Within ML-DFT (r2SCAN), O12 Sc6 Sn1 (R-3, No. 148) is found to have a F_vib(600 K) of -42 meV/atom.